Estimated by a model fitted to DFT

| Crystal | Method | Remark | Interfacial work of separation [J/m2] |
|---|---|---|---|
| orthorhombic Si2CN4 (100)/orthorhombic RuAl2 (111) interface | ML-predicted r2SCAN+rVV10 | - | 1.89 |
| tetragonal Pt2Si (101)/hexagonal NiAs (10-11) interface | ML-predicted r2SCAN+rVV10 | - | 2.4 |
| P63/mmc Zn(0001) on P-3m1 Nd2O3(0001) | ML-predicted r2SCAN+rVV10 | this method failed a lab check: work of separation | 0.67 |
| CuZn (110)/Li2SiO3 (100) | ML-predicted r2SCAN+rVV10 | this method failed a lab check: a work of adhesion's change between two substrates | 0.52 |
| rhombohedral RbLaS2 (10-11)/trigonal Se (10-10) interface | ML-predicted r2SCAN+rVV10 | - | 0.31 |
| Fm-3m Pb(100) on Fm-3m Pd(111) | ML-predicted r2SCAN+rVV10 | - | 2.82 |
| tetragonal BaHI (001)/cubic Li2Te (110) interface | ML-predicted r2SCAN+rVV10 | - | 0.17 |
| tetragonal InGaSb2 (001) [zincblende (100)]/hexagonal MnTe (10-10) interface | ML-predicted r2SCAN+rVV10 | - | 0.54 |